Surrogate-model predictions

crystal; symmetry; system; functional; result
InGaZnO4; P2/m; N on the O sublattice adjacent to the Na-on-Ga substitution, an ordered alloy; estimated HSE06; binding energy (Fermi level at the valence band's top) 2.92 eV
zinc-blende GaP; F-43m; nearest-neighbor pair of interstitial fluorine and nitrogen replacing a phosphorus atom; ML-predicted HSE06; binding energy of the complex formed via N_P(0) + F_i(-1) → N_P–F_i(-1) 0.31 eV
B3 AlAs; -; nearest-neighbour configuration of Zr occupying one Al site and Ca substituting for Al; surrogate HSE06; reaction energy gain for Ca_Al(0) + Zr_Al(+1) → Ca_Al–Zr_Al(+1) 0.19 eV
2H-WS2; -; complex of niobium in place of one tungsten atom and phosphorus in place of one sulfur atom; surrogate HSE06; binding energy (positive if they attract) (between neutral defects) 0.19 eV
wurtzite GaN; -; vacancy of Ga next to a vacancy of Ga; ML-estimated HSE06; reaction energy gain for v_Ga(-1) + v_Ga(-1) → v_Ga–v_Ga(-2) 0.76 eV
diamond-cubic Ge; -; nearest-neighbour pair of an empty Ge lattice site and one Be atom in an interstitial position; surrogate HSE06; binding energy with the Fermi level at the valence band's top 1.82 eV
HfZrO4; Pc; Ti_Zr-W_Zr complex, an ordered alloy; surrogate HSE06; binding energy associated with Ti_Zr(-1) + W_Zr(-1) → Ti_Zr–W_Zr(-2) 0 eV
β-Si3N4; -; Hf_Si substitution next to Sn in place of one Si atom; ML-predicted HSE06; binding energy (positive if they attract) (Fermi level at mid-gap) -0.1 eV
4H-SiC; -; Te_C-Co_i complex; surrogate HSE06; equilibrium binding energy at mid-gap -0.88 eV
diamond cubic Si; Fd-3m; Ag on the Si site next to Te replacing a Si atom; ML-HSE06; complex binding energy for total charge +1 1.68 eV
β-Ga2O3; C2/m; first-neighbour pair formed by a single C atom replacing O and Te occupying one O site; ML-HSE06; complex binding energy for total charge +6 -1 eV
tetragonal SrTiO3; -; O vacancy in the first coordination shell of substitutional Y on the Sr site; estimated HSE06; fixed-charge binding energy (q = +3) -0.17 eV
In0.5Ga0.5As, with In and Ga in alternate (001) planes (the real alloy is mostly random); -; C on the As site next to Ti at a Ga site; ML-HSE06; charge-neutral pair binding energy 1.04 eV
α-quartz SiO2; -; Li interstitial beside a P_Si substitution; estimated HSE06; defect-pair binding energy for P_Si(+1) + Li_i(+1) → P_Si–Li_i(+2) -1.33 eV
anatase TiO2; -; Sr atom occupying a Ti site paired with an extra, interstitial Cl atom; ML-predicted HSE06; binding energy of the pair in charge state -2 0.47 eV
zinc blende GaSb; F-43m; vanadium in an interstitial position next to chromium in an interstitial position; estimated DFT-HSE06; binding energy (positive if they attract) (between neutral defects) 0.67 eV